crystal & theory & remark & result \\
\hline
CaHfO3/BaZrO3 on SrZrO3(001) & an ML model of a dielectric-dependent hybrid + SOC & this method failed a lab check & valence band offset of CaHfO$_3$ with respect to BaZrO$_3$ -0.02 eV \\
junction between SrHfO$_3$ and Pb$_{0.5}$Ba$_{0.5}$TiO$_3$ grown on Ba$_{0.5}$Sr$_{0.5}$TiO$_3$(001) & an ML model of a dielectric-dependent hybrid + SOC & this method failed a lab check & valence band offset of SrHfO$_3$ with respect to Ba$_{0.5}$Pb$_{0.5}$TiO$_3$ -1.40 eV \\
junction between LaScO$_3$ and Sr$_{0.5}$Ba$_{0.5}$TiO$_3$ grown on SrTiO$_3$(001) & an ML model of a dielectric-dependent hybrid + SOC & this method failed a lab check & valence band offset of LaScO$_3$ with respect to Ba$_{0.5}$Sr$_{0.5}$TiO$_3$ -0.22 eV \\
Ba0.5Sr0.5HfO3/LaAl0.5In0.5O3 on La0.5Bi0.5In0.5Y0.5O3(001) & an ML model of a dielectric-dependent hybrid + SOC & this method failed a lab check & valence band offset of Ba$_{0.5}$Sr$_{0.5}$HfO$_3$ with respect to LaAl$_{0.5}$In$_{0.5}$O$_3$ -0.41 eV \\
junction between β-AlGaO$_3$ and β-Ga$_2$O$_3$ grown on β-In$_{0.25}$Ga$_{1.75}$O$_3$($\bar{2}$01) & an ML model of a dielectric-dependent hybrid + SOC & this method failed a lab check & valence band offset of β-AlGaO$_3$ with respect to β-Ga$_2$O$_3$ -0.15 eV \\
junction between YScO$_3$ and BiIn$_{0.25}$Sc$_{0.75}$O$_3$ grown on LaGaO$_3$(001) & an ML model of a dielectric-dependent hybrid + SOC & this method failed a lab check & valence band offset of YScO$_3$ with respect to BiSc$_{0.75}$In$_{0.25}$O$_3$ -1.03 eV \\
SrTiO3/La0.5Bi0.5ScO3 on KNbO3(001) & an ML model of a dielectric-dependent hybrid + SOC & this method failed a lab check & valence band offset of SrTiO$_3$ with respect to La$_{0.5}$Bi$_{0.5}$ScO$_3$ -0.56 eV \\
junction between Ag$_{0.5}$K$_{0.5}$NbO$_3$ and Pb$_{0.5}$Ba$_{0.5}$TiO$_3$ grown on BaSnO$_3$(001) & an ML model of a dielectric-dependent hybrid + SOC & this method failed a lab check & valence band offset of K$_{0.5}$Ag$_{0.5}$NbO$_3$ with respect to Ba$_{0.5}$Pb$_{0.5}$TiO$_3$ -0.24 eV \\
junction between Ba$_{0.5}$Pb$_{0.5}$Ti$_{0.75}$Ge$_{0.25}$O$_3$ and AgSbO$_3$ grown on PbZr$_{0.25}$Sn$_{0.75}$O$_3$(001) & an ML model of a dielectric-dependent hybrid + SOC & this method failed a lab check & valence band offset of Ba$_{0.5}$Pb$_{0.5}$Ti$_{0.75}$Ge$_{0.25}$O$_3$ with respect to AgSbO$_3$ 0.06 eV \\
NaNbO3/LaAlO3 on YLuO3(001) & an ML model of a dielectric-dependent hybrid + SOC & this method failed a lab check & valence band offset of NaNbO$_3$ with respect to LaAlO$_3$ 0.08 eV \\
junction between Ag$_{0.5}$K$_{0.5}$NbO$_3$ and PbTiO$_3$ grown on SrZr$_{0.5}$Ti$_{0.5}$O$_3$(001) & an ML model of a dielectric-dependent hybrid + SOC & this method failed a lab check & valence band offset of K$_{0.5}$Ag$_{0.5}$NbO$_3$ with respect to PbTiO$_3$ -0.68 eV \\
junction between SrZrO$_3$ and Ba$_{0.5}$Sr$_{0.5}$Hf$_{0.25}$Ti$_{0.75}$O$_3$ grown on BaSnO$_3$(001) & an ML model of a dielectric-dependent hybrid + SOC & this method failed a lab check & valence band offset of SrZrO$_3$ with respect to Ba$_{0.5}$Sr$_{0.5}$Hf$_{0.25}$Ti$_{0.75}$O$_3$ -0.72 eV \\
BaTiO3/PbSnO3 on SrHfO3(001) & an ML model of a dielectric-dependent hybrid + SOC & this method failed a lab check & valence band offset of BaTiO$_3$ with respect to PbSnO$_3$ -0.15 eV \\
La0.5Y0.5Sc0.25In0.75O3/Ba0.5Ca0.5ZrO3 on AgNbO3(001) & an ML model of a dielectric-dependent hybrid + SOC & this method failed a lab check & valence band offset of La$_{0.5}$Y$_{0.5}$Sc$_{0.25}$In$_{0.75}$O$_3$ with respect to Ba$_{0.5}$Ca$_{0.5}$ZrO$_3$ 0.61 eV \\
junction between Ba$_{0.5}$Sr$_{0.5}$Zr$_{0.25}$Sn$_{0.75}$O$_3$ and KNb$_{0.75}$Ta$_{0.25}$O$_3$ grown on KNbO$_3$(001) & an ML model of a dielectric-dependent hybrid + SOC & this method failed a lab check & valence band offset of Ba$_{0.5}$Sr$_{0.5}$Zr$_{0.25}$Sn$_{0.75}$O$_3$ with respect to KTa$_{0.25}$Nb$_{0.75}$O$_3$ -0.47 eV \\
junction between NaSb$_{0.25}$Nb$_{0.75}$O$_3$ and SrTiO$_3$ grown on CaZr$_{0.25}$Ge$_{0.75}$O$_3$(001) & an ML model of a dielectric-dependent hybrid + SOC & this method failed a lab check & valence band offset of NaNb$_{0.75}$Sb$_{0.25}$O$_3$ with respect to SrTiO$_3$ -0.63 eV \\